Properties predicted by machine learning for materials that may not exist

K2GeOS2 (C2/m)
functional: ML-r2SCAN + spin-orbit coupling
magnitude of the valence-band spin splitting: 0.00 meV

Cr3VSn2C2 (P3m1)
functional: ML-r2SCAN meta-GGA
spectral width of the hyperbolic regime: 0.000 eV

NiPd3 (Pm-3m), neutral Pd vacancy, Pd-rich
functional: ML-r2SCAN meta-GGA
change in total magnetic moment: -0.45 μB

VPdGaSn (F-43m)
functional: ML-r2SCAN meta-GGA
ρ·λ: 21.0 ×10⁻¹⁶ Ω m²